Calculated results with some random noise added

monoclinic HfO2 [P21/c], Ca on Hf's site next to W on Hf's site
functional: approximate HSE06
double acceptor level (-2/-1) above Ev: 3.76 eV